Estimated by a model fitted to DFT

ML-estimated r2SCAN+rVV10 gives the Os(0001)–Sr-terminated SrZrO$_3$(010) (orthorhombic perovskite type) interface (remark: this method failed a lab check: a work of adhesion's change between two substrates) an interfacial work of separation of 0.99 J/m².
ML-estimated r2SCAN+rVV10 predicts that fcc Pb(100)/hexagonal Nb$_4$AlC$_3$(0001) has an interfacial work of separation of 2.41 J/m².
ML-estimated r2SCAN+rVV10 predicts that tetragonal V$_5$Si$_3$(100)/tetragonal Zr$_2$Ni(211) has an interfacial work of separation of 4.19 J/m².
ML-estimated r2SCAN+rVV10 gives η′-Cu$_6$Sn$_5$(001)/orthorhombic Co$_2$Si(100) an interfacial work of separation of 3.38 J/m².
ML-estimated r2SCAN+rVV10 predicts that I4/mmm TiGa3(112) on Fm-3m Rh(110) has an interfacial work of separation of 4.4 J/m².
ML-estimated r2SCAN+rVV10 gives tetragonal Ti$_3$Ge(110)/pyrite-type PdAs$_2$(110) an interfacial work of separation of 2.7 J/m².
ML-estimated r2SCAN+rVV10 gives orthorhombic PtGe(001)/rhombohedral Sb(0001) an interfacial work of separation of 0.84 J/m².
ML-estimated r2SCAN+rVV10 predicts that cubic HfW$_2$(111)/C15 PrMg$_2$(111) has an interfacial work of separation of 3.44 J/m².
ML-estimated r2SCAN+rVV10 gives F-43m ThNiSn(110) on P42/m PdS(110) an interfacial work of separation of 2.63 J/m².
ML-estimated r2SCAN+rVV10 gives tetragonal NbAs(103)/rock-salt NiO(100) (remark: this method failed a lab check: work of separation) an interfacial work of separation of 1.15 J/m².
ML-estimated r2SCAN+rVV10 predicts that tetragonal Hf$_2$Si(101)/orthorhombic Ti$_9$Se$_2$(100) has an interfacial work of separation of 3.74 J/m².
ML-estimated r2SCAN+rVV10 predicts that rhombohedral PdCoO$_2$(01$\bar{1}$2)/fcc Rh(110) has an interfacial work of separation of 2.68 J/m².
ML-estimated r2SCAN+rVV10 gives cubic Sr$_3$SnO(100)/bcc W(110) an interfacial work of separation of 2.08 J/m².
ML-estimated r2SCAN+rVV10 predicts that Fm-3m ZrB12(100) on Pnma MoGe2(101) has an interfacial work of separation of 2.6 J/m².
ML-estimated r2SCAN+rVV10 gives P-43m Cu3TaSe4(100) on R-3m NaYS2(10-14) an interfacial work of separation of 0.86 J/m².
ML-estimated r2SCAN+rVV10 gives c-BN(100)/orthorhombic SrSnO$_3$(010) an interfacial work of separation of 3.13 J/m².